- Ag2ZnO2 [R-3m]: ML-r²SCAN+U vibrational zero-point energy 40.3 meV per atom